Rough figures, taken from calculations and perturbed at random

Crystal; Space group; System; Functional; Remark; Result
monoclinic HfO2; -; nearest-neighbor pair of S in place of one O atom and In in place of one Hf atom; approximate HSE06; a level of In_Hf–S_O may be missing; location of ε(+1/-1) above the valence band edge 2.43 eV
wurtzite GaN; -; Mg_Ga-Zn_Ga pair; approximate HSE06; -; ε(0/-1) − E_V 0.43 eV
β-Ga2O3; C2/m; nearest-neighbour pair of the V_Ga defect and S at a site normally held by O; approximate HSE06; "S_O–v_Ga(+3) can rearrange into a lower defect; S_O–v_Ga can rearrange into a lower defect"; +3/0 charge-state transition energy above the VBM 2.21 eV
monoclinic ZrO2; P21/c; complex of Sr substituting for Zr and one Ta atom in place of a host Zr atom at nearest-neighbour separation; approximate HSE06; -; transition level above valence band (-1/-2) 5.03 eV
sapphire (Al2O3); -; Hf_Al-O_i pair; approximate HSE06; "the host may rearrange around Hf_Al–O_i(-2); the host may rearrange around Hf_Al–O_i(-3); at or just beyond a band edge in HSE06"; transition level for -2/-3 relative to the VBM 7.86 eV
HfZrO4; Pc; C_O-Y_Hf pair, an ordered alloy; approximate HSE06; -; -1/-2 level relative to the VBM 3.58 eV
hexagonal La2O3; -; F_O substitution paired with Zr in place of one La atom; approximate HSE06; -; +2/+1 level relative to the VBM 4.73 eV
rhombohedral perovskite LaAlO3; -; Ca at a La site next to Ca on the La site; approximate HSE06; -; transition level above valence band (+1/0) 0.34 eV